Estimates from a network trained on simulations for possibly hypothetical materials (not first-principles results).

Crystal	Symmetry	System	Theory	Remark	Result
(110)-oriented TiVS surface	I-42d	-	ML-r²SCAN	-	DFT-r2SCAN adsorption energy of atomic hydrogen -0.96 eV
interface of Si1−xGex (x = 0.625) with Si1−xGex (x = 0.90625) (substrate: Si0.25Ge0.75(001))	-	-	ML-HSE06 with spin–orbit coupling	this method failed a lab check	ΔEc (Si0.09375Ge0.90625 relative to Si0.375Ge0.625) 0.18 eV
C19H18ClNO	P-1	-	ML-HSE	-	estimated Eg 3.82 eV
a-Ni–H (68 at.% Ni and 32 at.% H, mass density 2.653 g cm⁻³)	-	-	ML-r2SCAN+rVV10	a learned potential made the glass	E_form 0.27 eV per atom
a-Al2O3 with a Re3Ta overlayer	-	-	ML-r²SCAN	a learned potential made the glass; this method failed a lab check	effective workfunction Φ_eff 4.09 eV
(010)-oriented La5Al surface	C2/m	-	ML-r²SCAN	-	surface formation energy 0.78 J m-2
(111)-oriented ZnGaAlSiN4 surface	Pc	from the bulk band edges	ML-r²SCAN	-	ionization energy 6.30 eV
Hf2ZrRh3	P-3m1	-	ML-r²SCAN	-	plasma energy ħω_p 4.69 eV
amorphous As47Ge12S41	-	-	ML-r2SCAN+D3	a learned potential made the glass	estimated bandgap without tail states 1.75 eV
a-Ga–Ge–Se (9 at.% Ga, 13 at.% Ge and 78 at.% Se)	-	-	ML-r2SCAN with HSE06's shift	a learned potential made the glass; this method failed a lab check	estimated E_Tauc 1.54 eV
Ba6Ag5Sn	Immm	-	ML-r²SCAN	-	plasma energy ħω_p 2.68 eV
amorphous Al41Hf37Ti22 oxide	-	-	ML-r2SCAN+rVV10	a learned potential made the glass	E 147 GPa